Surrogate-model predictions

Calculations on trigonal titanium diselenide (0001) on a thortveitite-type indium disilicate (110) substrate with estimated r²SCAN+rVV10 (remark: this method failed a lab check: work of separation) yield a work per unit area to separate the interface into two free surfaces of 0.32 J/m^2.